Calculated results with some random noise added

Crystal & Space group & System & Theory & Remark & Result \\
\hline
anatase TiO2 & I41/amd & Mg on Ti's site next to Y on Ti's site & approximate hybrid DFT (HSE06) & - & association energy ((Mg$_{Ti}$–Y$_{Ti}$)′′′ formed from Mg$_{Ti}$′′ + Y$_{Ti}$′, positive = bound) -0.68 eV \\
alpha-quartz O$_2$Si & P3$_2$21 & Li$_{i}$-Zr$_{Si}$ associate & approximate hybrid DFT (HSE06) & the host may rearrange around Zr_Si–Li_i(-1) & (0/−1) CTL above the VBM 6.65 eV \\
Si & - & Cl$_{i}$-Sb$_{Si}$ associate & approximate hybrid DFT (HSE06) & Sb_Si–Cl_i(+2) is lower with its parts further apart & association energy ((Sb$_{Si}$–Cl$_{i}$)$^{••}$ formed from Sb$_{Si}^{•}$ + Cl$_{i}^{•}$, positive = bound) -0.06 eV \\
GaN & - & P$_{N}$-Mn$_{Ga}$ associate & approximate hybrid DFT (HSE06) & - & (+1/0) CTL below the CBM 1.46 eV \\
AlLaO$_3$ & R-3c & Ar hopping between interstitial positions, rhombohedral, neutral & approximate hybrid DFT (HSE06) & - & 3D migration energy barrier E$_m$ 0.84 eV \\
monoclinic HfO$_2$ & - & V$_{O}$-Ti$_{Hf}$ associate & approximate hybrid DFT (HSE06) & - & (0/−1) CTL above the VBM 4.78 eV \\
ordered Hf$_{0.5}$Zr$_{0.5}$O$_2$ & Pc & Y$_{Hf}$-Ti$_{Hf}$ associate, an ordered alloy & approximate hybrid DFT (HSE06) & - & association energy (neutral defects, positive = bound) 0.66 eV \\